Calculated results with some random noise added

Calculations on a S–Sn defect pair (S_O–Sn_Zn) in wurtzite ZnO [P63mc, no. 186] with approximate hybrid DFT (HSE06) yield a binding energy of the complex (neutral defects, positive if bound) of -0.36 eV.
With approximate hybrid DFT (HSE06), we obtain for a Be–Si defect pair (Be_Ga–Si_Sb) in zinc-blende GaSb a binding energy of the complex (Be_Ga^{-} + Si_Sb^{-} -> (Be_Ga–Si_Sb)^{2-}, positive if bound) of -0.38 eV.